Neural-network predictions for known or invented materials (not simulated directly)

Calculations on Sr2SeO5 (I4mm) with ML-DFT-r2SCAN yield a static dielectric constant of 10.
Calculations on sodium thioarsenate (Na3AsS4) (I-43m) with ML-DFT-r2SCAN yield a static dielectric constant of 12.
With ML-PBEsol+U, we obtain for FrInAg2F6 (I4/mcm) a static dielectric constant of 9.
Calculations on PtPTaO6 (P42nm) with ML-PBEsol+U yield a static dielectric constant of 17.
With ML-DFT-r2SCAN, we obtain for neodymium yttrium sulfide (NdY3S6) (P21/m) a static dielectric constant of 15.
With ML-r2SCAN+U and HSE06, we obtain for calcium gallium chromium oxide (CaGaCrO4) (P4122) a static dielectric constant of 10.
Calculations on Y2ErCl3O12 (P21/m) with ML-r2SCANh yield a static dielectric constant of 10.
With ML-PBEsol+U, we obtain for gadolinium copper titanium oxide (Gd2CuTiO6) (P21/c) a static dielectric constant of 34.
Calculations on strontium calcium aluminum nitride (SrCa2Al2N4) (Cc) with ML-DFT-r2SCAN yield a static dielectric constant of 16.
Calculations on radium strontium molybdenum oxide (Ra2SrMoO6) (I4/m) with ML-r2SCAN+U and HSE06 yield a static dielectric constant of 31.
Calculations on cesium sodium titanium fluoride (CsNaTiF6) (Pbcm) with ML-r2SCAN and HSE06 yield a static dielectric constant of 7.
Calculations on Bi2Ge3O9 (P63/m) with ML-DFT-r2SCAN yield a static dielectric constant of 11.
With ML-r2SCAN+rVV10, we obtain for calcium cadmium sulfide (Ca2CdS3) (Fdd2) a static dielectric constant of 9.
With ML-DFT-r2SCAN, we obtain for Gd2AsO5 (P4/n) a static dielectric constant of 15.
With ML-r2SCANh, we obtain for Y4HfTa4Sn3O24 (Pbcn) a static dielectric constant of 23.
With ML-r2SCAN+U and HSE06, we obtain for LiMg7GeV15O32 (R3) a static dielectric constant of 12.
With ML-r2SCAN+rVV10, we obtain for rhombohedral perovskite cesium germanium triiodide a static dielectric constant of 17.
With ML-r2SCAN and r2SCAN+rVV10, we obtain for Cd2AuGaS4 (I-42m) a static dielectric constant of 12.
Calculations on magnesium niobium mercury telluride (MgNb2Hg4Te13) (P21/c) with ML-r2SCANh yield a static dielectric constant of 20.
With ML-r2SCANh, we obtain for CaMnSiO4 (Cmcm) a static dielectric constant of 10.
With ML-DFT-r2SCAN, we obtain for silver cadmium aluminum sulfide (AgCd2AlS4) (I-4) a static dielectric constant of 8.
With ML-HSEsol, we obtain for Na7MgTl8Br17 (C2/m) a static dielectric constant of 14.
With ML-DFT-r2SCAN, we obtain for potassium barium fluoride (K2Ba3F8) (Pm-3m) a static dielectric constant of 7.
With ML-r2SCAN and HSE06, we obtain for potassium vanadium silver fluoride (KV2AgF12) (P-1) a static dielectric constant of 7.